Surrogate-model predictions

With surrogate r2SCAN+rVV10, we obtain for Pt3Sn(111) on ZnF2(100) (rutile structure) (remark: this method has passed no lab check, and failed one on pairs that react) a work of separation of 0.51 J/m².
With surrogate r2SCAN+rVV10, we obtain for the Hf₅Te₄(110)/MgF₂(100) interface (remark: this method failed a lab check: work of separation) a work of separation of 0.41 J/m².